Values estimated by a neural network for real and hypothetical materials (not simulated directly)

ML-r2SCAN run on K2Sn3Se4 (Fmmm) finished: lattice contribution to the thermal conductivity at 300 K (directional average, single isotope per element, r2SCAN + BTE) = 0.56 W m⁻¹ K⁻¹
ML-r²SCAN+rVV10 run on AgAuGa2S4 (I-4) finished: lattice contribution to the thermal conductivity at 300 K (directional average, single isotope per element, r2SCAN + BTE) = 0.46 W m⁻¹ K⁻¹
ML-r2SCAN run on ZnHfN2 (No. 122) finished: lattice contribution to the thermal conductivity at 300 K (directional average, single isotope per element, r2SCAN + BTE) = 23.7 W m⁻¹ K⁻¹
ML-r²SCAN+U run on V4CrGa9O22 (No. 9), at 300 K finished: phonon thermal conductivity of the isotopically pure crystal = 10.0 W m⁻¹ K⁻¹
ML-r2SCAN run on SrGePd2F8 (No. 140), at 300 K finished: phonon thermal conductivity of the isotopically pure crystal = 2.13 W m⁻¹ K⁻¹
ML-r²SCAN+rVV10 run on HfSn2Se4 (No. 55) finished: lattice contribution to the thermal conductivity at 300 K (directional average, single isotope per element, r2SCAN + BTE) = 1.34 W m⁻¹ K⁻¹
ML-r2SCAN run on Ho2MnB4O10 (No. 14), at 300 K finished: phonon thermal conductivity of the isotopically pure crystal = 6.3 W m⁻¹ K⁻¹
ML-r2SCAN run on MgAl2Nb4O10 (No. 58), temperature: 300 finished: lattice contribution to the thermal conductivity at 300 K (directional average, single isotope per element, r2SCAN + BTE) = 27.9 W m⁻¹ K⁻¹
ML-r2SCAN run on Cu2CdGeSeS3 (No. 8), at 300 K finished: phonon thermal conductivity of the isotopically pure crystal = 4.3 W m⁻¹ K⁻¹
ML-r2SCAN run on CaZnSi2O6 (No. 15) finished: lattice contribution to the thermal conductivity at 300 K (directional average, single isotope per element, r2SCAN + BTE) = 5.4 W m⁻¹ K⁻¹
ML-r²SCAN+rVV10 run on In2SbPS8 (P21/c), temperature: 300 finished: lattice contribution to the thermal conductivity at 300 K (directional average, single isotope per element, r2SCAN + BTE) = 1.00 W m⁻¹ K⁻¹
ML-r2SCAN run on Ba2YTlO6 (Fm-3m), temperature: 300 finished: lattice contribution to the thermal conductivity at 300 K (directional average, single isotope per element, r2SCAN + BTE) = 2.34 W m⁻¹ K⁻¹